Q: What does ML-r2SCAN shifted to the HSE06 gap+SOC give for ScB3O6 [C2]?
A: The Abbe number is 58.8.

Q: What does ML-r2SCAN shifted to the HSE06 gap give for Rb2GeCl8 [C2/m]?
A: The Abbe number is 22.8.

Q: What does ML-r2SCAN shifted to the HSE06 gap give for Sr(N3)I [P2_1/m]?
A: The Abbe number is 24.9.

Task: estimate the ML-r2SCAN shifted to the HSE06 gap result for Rb2YIO6 [Fm-3m].
Answer: Abbe number 44.8

Q: What does ML-r2SCAN+rVV10 shifted to the HSE06 gap give for (H3O)UAsO6 [P2_1/c]?
A: The Abbe number is 38.5.

Q: What does ML-r2SCAN+rVV10 with independent particles and HSE06's gap give for the lutetium indium oxide LuInO3 [P6_3cm]?
A: The Abbe number is 29.1.

Task: estimate the ML-r2SCAN+rVV10 shifted to the HSE06 gap result for C7H12ClHgN5O6 [P-1].
Answer: Abbe number 30.3

Q: What does ML-r2SCAN shifted to the HSE06 gap give for the rubidium copper fluoride Rb3CuF6 [P2_1/c]?
A: The Abbe number is 29.6.

Task: estimate the ML-r2SCAN shifted to the HSE06 gap result for the barium rubidium fluoride BaRb2F4 [I4_1/a].
Answer: Abbe number 91

Q: What does ML-r2SCAN+U shifted to the HSE06 gap give for NaGaP4O8 [I-4]?
A: The Abbe number is 29.5.

Q: What does ML-r2SCAN+rVV10 shifted to the HSE06 gap give for C13H8Cl2ISeO [P-1]?
A: The Abbe number is 10.3.

Q: What does ML-r2SCAN shifted to the HSE06 gap give for the bismuth copper molybdenum oxide Bi4Cu3MoO12 [P2_1/m]?
A: The Abbe number is 14.3.